Machine-learning estimates, not calculations

We ran estimated r2SCAN+rVV10 on cubic LaPd3(100) on top of cubic CoSi(110) and found that its work of separation (WoS) is 3.5 J m⁻².
We ran estimated r2SCAN+rVV10 on I4/mmm Bi2O2Te(101) on I4/mmm Pr2O2Te(101) and found that its work of separation (WoS) is 1.3 J m⁻².